Task: estimate the ML-r2SCAN+rVV10 result for P63/mcm Y5Si3(0001) on Pnma Sr2Si(100) (remark: this method failed a lab check).
Answer: work per unit area to separate the interface into two free surfaces 1.7 J/m²